Estimated by a model fitted to DFT

estimated HSE06 predicts that Al on Ca's site next to P on Ca's site in CaF2 (Fm-3m) (remark: shallow levels aren't counted) has a transition level (2+/0) above E$_{v}$ of 5.98 eV.